Machine-learning estimates, not calculations

surrogate r2SCAN gives W(i)(+4) in monoclinic ZrO2 a hopping barrier for long-range diffusion of 2.38 eV. ML-HSE06 predicts that Al on C's site next to Al on Si's site in 4H-SiC has a fixed-charge binding energy (q = -2) of -0.89 eV. ML-predicted HSE06 gives Te on O's site next to Ti on Hf's site in ferroelectric orthorhombic HfO2 a binding energy (positive if they attract) (Te_O(+2) + Ti_Hf(0) → Te_O–Ti_Hf(+2)) of 1.27 eV. ML-HSE06 predicts that Si replacing an Al atom beside Se replacing an O atom in alpha-Al2O3 (remark: shallow levels aren't counted) has a E(+1/-1) − E_VBM of 6.67 eV. ML-HSE06 predicts that a nearest-neighbor pair of a W_B substitution and substitutional Mg on the B sublattice in h-BN (P63/mmc) has a complex binding energy with E_F at the valence band's top of 0.41 eV. ML-HSE06 gives the nearest-neighbour pair of a single Li atom replacing Si and Li at an interstitial site in silicon (remark: shallow levels aren't counted) a (0/-1) level measured from the valence band maximum of 1.13 eV. ML-HSE06 gives the nearest-neighbour pair of one Lu atom in place of a host Ga atom and Mg at a site normally held by Ga in wurtzite GaN (remark: shallow levels aren't counted) an energy of the 0/-1 transition above the valence band top of 0.2 eV. ML-predicted HSE06 predicts that one N atom in an interstitial position directly beside Sc occupying one Ga site in β-Ga2O3 has a stabilization energy of the pair in Sc_Ga(0) + N_i(0) → Sc_Ga–N_i(0) of 0.2 eV.